Rough figures, taken from calculations and perturbed at random.

Turning to 1L-Bi2Te3/1L-SnS (remark: unreliable, as it has next to no gap; this method failed a lab check: barrier for holes), the approximate r2SCAN+rVV10 with HSE06 band edges VBO (bottom layer − the top layer) amounts to about -0.11 eV.
The approximate r2SCAN+rVV10 with HSE06 band edges VBO (bottom layer − the top layer) for 1L-HfS3/1L-GeS (remark: this method failed a lab check: barrier for holes) is about 1.1 eV.
The short answer is that the approximate r2SCAN+rVV10 with HSE06 band edges VBO (bottom layer − the top layer) for 1L-BiOI/1L-HfNCl (remark: this method failed a lab check: barrier for holes) is about -0.6 eV.
Next is 1L-BN/1L-TiNBr (remark: this method failed a lab check: barrier for holes), where approximate r2SCAN+rVV10 with HSE06 band edges puts the VBO (bottom layer − the top layer) at about -0.6 eV.
Evaluating the VBO (bottom layer − the top layer) for ScOBr on MoSe2 (remark: this method failed a lab check: barrier for holes) with approximate r2SCAN+rVV10 with HSE06 band edges gives about 2.07 eV.
Next is WS2 on Mo0.25W0.75Te2 (remark: this method failed a lab check: barrier for holes), where approximate r2SCAN+rVV10 with HSE06 band edges puts the VBO (bottom layer − the top layer) at about 0.72 eV.
The approximate r2SCAN+rVV10 with HSE06 band edges number for the VBO (bottom layer − the top layer) of 1L-ZrSSe/1L-WTeS (remark: this method failed a lab check: barrier for holes) is about 0.21 eV.
In the case of 1L-In2Se3-tet/1L-SnSb2Te4 (remark: this method failed a lab check: barrier for holes), the VBO (bottom layer − the top layer) from approximate r2SCAN+rVV10 with HSE06 band edges is about 0.76 eV.
We report the approximate r2SCAN+rVV10 with HSE06 band edges VBO (bottom layer − the top layer) for WSSe on ZrS2 (remark: this method failed a lab check: barrier for holes) as -2.07 eV.
Within approximate r2SCAN+rVV10 with HSE06 band edges, the VBO (bottom layer − the top layer) for 1L-MoSeTe/1L-WSTe (remark: this method failed a lab check: barrier for holes) comes to 0.46 eV.
Using approximate r2SCAN+rVV10 with HSE06 band edges, we find that the VBO (bottom layer − the top layer) for BiOCl on PtTeSe (remark: this method failed a lab check: barrier for holes) is 2.8 eV.
The entry for 1L-SiH/1L-HfNCl (remark: this method failed a lab check: barrier for holes) records the approximate r2SCAN+rVV10 with HSE06 band edges VBO (bottom layer − the top layer) as about -2.24 eV.
Density functional theory with approximate r2SCAN+rVV10 with HSE06 band edges puts the VBO (bottom layer − the top layer) for 1L-MoTeSe/1L-HfSe2 (remark: this method failed a lab check: barrier for holes) at -0.23 eV.
With approximate r2SCAN+rVV10 with HSE06 band edges, the VBO (bottom layer − the top layer) for 1L-In2Se3-oct/1L-PdS2 (remark: this method failed a lab check: barrier for holes) is 0.9 eV.
System: 1L-TiNBr/1L-ZnPS3 (remark: this method failed a lab check: barrier for holes); functional: approximate r2SCAN+rVV10 with HSE06 band edges; VBO (bottom layer − the top layer): about 0.62 eV.
The VBO (bottom layer − the top layer) obtained with approximate r2SCAN+rVV10 with HSE06 band edges for PtS2 on PtTeSe (remark: this method failed a lab check: barrier for holes) is about 1.16 eV.
The VBO (bottom layer − the top layer) for MoTe2 on MoSe2 (remark: this method failed a lab check: barrier for holes), according to approximate r2SCAN+rVV10 with HSE06 band edges, is about -0.26 eV.
